# Output of a DFT surrogate

According to ML-r²SCAN, Ba<sub>7</sub>Ir<sub>7</sub>Pd<sub>7</sub>Si<sub>15</sub>W<sub>9</sub> [I-4m2, no. 119] has an estimated band gap of 0.00 eV.